Machine-learning estimates for possibly hypothetical materials (not first-principles results).

crystal; functional; remark; effective metal work function [eV]
crystalline HfTaC2 on amorphous HfO2; ML-r²SCAN; "a learned potential made the glass; this method failed a lab check"; 3.87
Hf₃Ti deposited on a-Al₂O₃; ML-r²SCAN; "a learned potential made the glass; this method failed a lab check"; 3.67
largely disordered RuZr deposited on a-HfO₂; ML-r²SCAN; "a learned potential made the glass; this method failed a lab check"; 3.72
Pt3Tc on amorphous ZrO2; ML-r²SCAN; "a learned potential made the glass; this method failed a lab check"; 4.83
GaCr deposited on a-HfSiO₄; ML-r²SCAN; "a learned potential made the glass; this method failed a lab check"; 4.27
crystalline V₃AuN₄ deposited on a-ZrO₂; ML-r²SCAN; "a learned potential made the glass; this method failed a lab check"; 4.05
crystalline Pd₃Mo deposited on a-SiO₂; ML-r²SCAN; "a learned potential made the glass; this method failed a lab check"; 4.66
Cu₃Al deposited on a-Al₂O₃; ML-r²SCAN; "a learned potential made the glass; this method failed a lab check"; 4.06
MgNi deposited on a-ZrO₂, interfacial oxygen 4.5 nm⁻²; ML-r²SCAN; "a learned potential made the glass; this method failed a lab check"; 3.72
Pd₃Tl deposited on a-Al₂O₃; ML-r²SCAN; "a learned potential made the glass; this method failed a lab check"; 4.65
crystalline Zr₃HfC₄ deposited on a-SiO₂; ML-r²SCAN; "a learned potential made the glass; this method failed a lab check"; 4.26
crystalline MoRu on amorphous SiO2; ML-r²SCAN; "a learned potential made the glass; this method failed a lab check"; 4.32